# ML estimates for known or invented materials (not calculations)

According to ML-r2SCAN+U and HSE06, Ca3GaTaO7 (I4mm) has a largest longitudinal piezoelectric modulus d of 18 pC/N.
At the ML-r2SCAN+U+rVV10 level, Mn(NH3)2Br2 (C2/m) shows an electron density-of-states effective mass of 0.7 mₑ.